These calculated values have been blurred a little, so none is exact

A nearest-neighbor pair of carbon substituting for nitrogen and carbon replacing a gallium atom in wurtzite GaN was studied in approximate HSE06 (remark: the host may rearrange around C_Ga–C_N(+3)), where its association energy for C_Ga(+2) + C_N(+1) → C_Ga–C_N(+3) equals 2.66 eV.